Surrogate-model predictions

compound & functional & separation work [J m-2] \\
\hline
Fd$\bar{3}$m HfW$_2$(100) on Cmcm HfGe$_2$(010) & ML-estimated r²SCAN+rVV10 & 4.74 \\